{"formula": "RbCdBiBr6", "sg": "P312", "xc": "ML-r²SCAN+rVV10 shifted to the HSE06 gap", "birefringence (λ = 589 nm)": 0.031}
{"formula": "Ga1 H8 Li1 N4", "sg": "P21/c", "xc": "ML-r²SCAN+rVV10 shifted to the HSE06 gap", "birefringence (λ = 589 nm)": 0.027}